Estimated by a model fitted to DFT

Q: What does ML-estimated r2SCAN+rVV10 give for bismuth diselenide (100) covered by barium stannate (100)?
A: The work of separation is 1.05 J/m².

Q: What does ML-estimated r2SCAN+rVV10 give for Zr$_2$Ni(101) covered by trinickel phosphide (110)?
A: The work of separation is 3.73 J/m².

Q: What does ML-estimated r2SCAN+rVV10 give for tetragonal yttrium disilicide (101) covered by Ni$_3$Sn$_4$(100)?
A: The work of separation is 2.93 J/m².

Q: What does ML-estimated r2SCAN+rVV10 give for I-42m Cu2WS4(001) on Fdd2 Ag2O3(010)?
A: The work of separation is 0.85 J/m².